Surrogate-model predictions for possibly hypothetical materials:

| Formula | Theory | Remark | Electron injection barrier [eV] |
|---|---|---|---|
| P6_3/mmc Lu(0001) on I-42m Cu2HgGeS4(110) | ML-r2SCAN+rVV10 with HSE06 band edges | this method failed a lab check | 0.24 |
| Fm-3m LaS(100) on I4/mcm Ba3TiS5(001) | ML-r2SCAN+rVV10 with HSE06 band edges | this method failed a lab check | 0.24 |
| Fm-3m NiSi2(111) on P-4m2 AlInAs2(100) [zincblende (110)] | ML-r2SCAN+rVV10 with HSE06 band edges | this method failed a lab check | 0.59 |
| Fm-3m NdSe(100) on P6_3cm YInO3(11-20) | ML-r2SCAN+rVV10 with HSE06 band edges | this method failed a lab check; 4f levels left out | -0.07 |
| C2/m Ni3Sn4(001) on R-3 BiI3(01-12) | ML-r2SCAN+rVV10 with HSE06 band edges | this method failed a lab check | 0.47 |
| Pnnm CuSe2(101) on I-42d CuAlSe2(101), fit 3 | ML-r2SCAN+rVV10 with HSE06 band edges | this method failed a lab check | 1.63 |
| Pnma TiSi(001) on Cmc21 Si2N2O(100) | ML-r2SCAN+rVV10 with HSE06 band edges | this method failed a lab check | 3.63 |
| I4_1md TaP(001) on I4/mcm TlInSe2(100), lattice match 4 | ML-r2SCAN+rVV10 with HSE06 band edges | this method failed a lab check | 0.24 |